Q: What does ML-DFT-r2SCAN give for tetragonal Ca2IrPt3Al4 [P-4m2]?
A: The Drude plasma frequency is 4.35 eV.

Task: estimate the ML-DFT-r2SCAN result for Ag2HfZn3 [P4/mmm].
Answer: Drude plasma frequency 5.67 eV

Task: estimate the ML-DFT-r2SCAN result for monoclinic Nb2Pd2Ga3 [Pm].
Answer: Drude plasma frequency 2.90 eV

Q: What does ML-r2SCAN, from the Fermi surface give for orthorhombic Pd2RhPt [Amm2]?
A: The average plasma frequency ωp is 5.82 eV.

Q: What does ML-DFT-r2SCAN give for triclinic Ca6MgAgPd6 [P-1]?
A: The Drude plasma frequency is 3.73 eV.

Task: estimate the ML-DFT-r2SCAN result for monoclinic Sr2ZrPt3Si4 [C2/m].
Answer: Drude plasma frequency 3.50 eV

Q: What does ML-DFT-r2SCAN give for cubic Ba2PdCuZn6 [Fm-3m]?
A: The Drude plasma frequency is 3.50 eV.

Q: What does ML-r2SCAN, from the Fermi surface give for monoclinic Pd2Cu5Ag2 [C2/m]?
A: The average plasma frequency ωp is 6.47 eV.

Q: What does ML-DFT-r2SCAN give for monoclinic HfAu5 [C2/m]?
A: The Drude plasma frequency is 4.81 eV.

Q: What does ML-DFT-r2SCAN give for Mg12Zn6Sc [P2/c]?
A: The Drude plasma frequency is 4.05 eV.

Task: estimate the ML-DFT-r2SCAN result for AuGa2 [P4/mmm].
Answer: Drude plasma frequency 7.60 eV

Q: What does ML-DFT-r2SCAN give for Y2FeCu4Bi3 [P-4m2]?
A: The Drude plasma frequency is 2.40 eV.

Task: estimate the ML-DFT-r2SCAN result for MgPdAlGa [F-43m].
Answer: Drude plasma frequency 7.21 eV

Task: estimate the ML-DFT-r2SCAN result for orthorhombic AcTe2S [Cmcm].
Answer: Drude plasma frequency calculated with r2SCAN 6.36 eV

Task: estimate the ML-DFT-r2SCAN result for hexagonal Sc4ZnGeN2 [P6_3/mmc].
Answer: Drude plasma frequency 3.81 eV

Q: What does ML-DFT-r2SCAN give for Mn3Ni9Ga3Al [Pm-3m]?
A: The Drude plasma frequency is 5.53 eV.

Q: What does ML-DFT-r2SCAN give for tetragonal Zr5Zn11 [P4mm]?
A: The Drude plasma frequency is 3.01 eV.

Q: What does ML-DFT-r2SCAN give for tetragonal Hf2GeAs3 [P-4m2]?
A: The Drude plasma frequency is 4.20 eV.

Q: What does ML-DFT-r2SCAN give for tetragonal Pd9AuAl2 [P4/mmm]?
A: The Drude plasma frequency is 4.38 eV.

Task: estimate the ML-DFT-r2SCAN result for hexagonal La3FeIn3Ge2 [P-62m].
Answer: Drude plasma frequency 1.15 eV

Q: What does ML-DFT-r2SCAN give for orthorhombic Ir5Cu2Al [Pbam]?
A: The Drude plasma frequency is 3.35 eV.

Q: What does ML-DFT-r2SCAN give for rhombohedral LaRuSb5 [R3]?
A: The Drude plasma frequency is 1.64 eV.

Q: What does ML-DFT-r2SCAN give for orthorhombic Ca2Pd3AuGa4 [Cmce]?
A: The Drude plasma frequency is 4.64 eV.

Task: estimate the ML-DFT-r2SCAN result for tetragonal YCuAu [P4/nmm].
Answer: Drude plasma frequency 4.63 eV

Task: estimate the ML-DFT-r2SCAN result for monoclinic AgAu5Sn6 [C2/m].
Answer: Drude plasma frequency 6.87 eV

Q: What does ML-DFT-r2SCAN give for monoclinic Pt3GaB [C2/m]?
A: The Drude plasma frequency is 4.61 eV.

Q: What does ML-DFT-r2SCAN give for monoclinic Ga2RuPt8 [C2/m]?
A: The Drude plasma frequency is 3.06 eV.

Q: What does ML-DFT-r2SCAN give for orthorhombic Ba4Pd3Cu [Pmm2]?
A: The Drude plasma frequency is 2.88 eV.

Q: What does ML-DFT-r2SCAN give for orthorhombic ordered Sr3In4.5Ga1.5AgIr2 [Amm2]?
A: The Drude plasma frequency is 3.08 eV.

Task: estimate the ML-r2SCAN, from the Fermi surface result for Cu8Si7GeRh8 [P63/mmc].
Answer: average plasma frequency ωp 3.74 eV

Task: estimate the ML-DFT-r2SCAN result for orthorhombic Na2Ag5Zn5 [Pmmm].
Answer: Drude plasma frequency calculated with r2SCAN 6.61 eV

Q: What does ML-DFT-r2SCAN give for orthorhombic SrMgRh2 [Pnma]?
A: The Drude plasma frequency is 2.52 eV.